Output of a DFT surrogate for materials that may not exist (not first-principles results).

With ML-HSE06+SOC, we obtain for the GaAs<sub>1−x</sub>P<sub>x</sub> (x = 0.0625)–Al<sub>x</sub>Ga<sub>1−x</sub>As (x = 0.375) heterointerface, coherently strained to (001)-oriented GaAs (remark: this method failed a lab check) a conduction band step from GaAs<sub>0.9375</sub>P<sub>0.0625</sub> to Al<sub>0.375</sub>Ga<sub>0.625</sub>As of 0.27 eV.

Calculations on amorphous SnO<sub>2</sub>–WO<sub>3</sub>–Al<sub>2</sub>O<sub>3</sub>–SiO<sub>2</sub> (69.8 mol% SnO<sub>2</sub>, 14.8 mol% WO<sub>3</sub>, 5.8 mol% Al<sub>2</sub>O<sub>3</sub>, 9.5 mol% SiO<sub>2</sub>) with ML-r2SCAN+rVV10 (remark: a learned potential made the glass) yield a mass density (ρ) of 5.93 g cm⁻³.

Calculations on amorphous Si<sub>0.84</sub>Y<sub>0.16</sub>O<sub>1.1</sub>N<sub>0.54</sub> with ML-r2SCAN+rVV10 (remark: a learned potential made the glass) yield a Young's modulus (Y) of 119 GPa.

With ML-r2SCAN meta-GGA, we obtain for SnHgCa<sub>2</sub>(10-12) surface [P6<sub>3</sub>/mmc] a work function of 3.03 eV.

With ML-r2SCAN+rVV10, we obtain for MgKSb [P4/nmm] (at 300 K) a lattice thermal conductivity without isotope scattering of 4.1 W/m-K.

Calculations on N vacancy in Ca3Hf3WN8 [R-3m] with ML-r2SCAN with HSE06 band edges (remark: further charges may be stable) yield a (−1/0) defect level above the top of the valence band of 1.73 eV.

Calculations on CuGaInTeS<sub>2</sub> [P-1] with ML-r2SCANh yield a predicted band gap of 1.29 eV.

Calculations on a neutral C vacancy in ZrHf<sub>5</sub>C<sub>6</sub> [C2/m] (C-rich) with ML-r2SCAN meta-GGA yield a formation enthalpy of 1.24 eV.

Calculations on monolayer GaTe on HfSiS with ML-r2SCAN+rVV10 with HSE06 band edges (remark: this method failed a lab check) yield a Schottky barrier to the conduction band of 1.14 eV.

Calculations on Pt<sub>5</sub>Ni<sub>2</sub>Si [Pbam] with ML-r2SCAN meta-GGA yield a predicted band gap of 0.00 eV.

With an ML model of a dielectric-dependent hybrid+SOC, we obtain for the PbGeO<sub>3</sub>–Ba<sub>x</sub>Ca<sub>1−x</sub>GeO<sub>3</sub> (x = 0.5) heterointerface, coherently strained to (001)-oriented SrTiO<sub>3</sub> (remark: this method failed a lab check) a valence band step from Ba<sub>0.5</sub>Ca<sub>0.5</sub>GeO<sub>3</sub> to PbGeO<sub>3</sub> of 0.76 eV.

Calculations on Mg<sub>2</sub>YH<sub>7</sub> [P4<sub>1</sub>2<sub>1</sub>2] with ML-r2SCAN meta-GGA yield a static k value of 15.9.